Approximate values from a learned model for known or invented materials:

Au4MoS4 (Aea2) was studied in ML-DFT (r2SCAN), where its E_coh per atom equals 3.67 eV atom⁻¹.